Estimated by a model fitted to DFT

{"compound": "PdSe2(001) with a CoB(110) overlayer", "method": "surrogate r²SCAN+rVV10", "remark": "this method failed a lab check: work of separation", "interface separation energy [J/m²]": 1.6}
{"compound": "Bi(0001) on VN(001) (rock salt structure)", "method": "surrogate r²SCAN+rVV10", "remark": "this method has passed no lab check, and failed one on pairs that react", "work of interfacial separation per unit area [J/m²]": 0.7}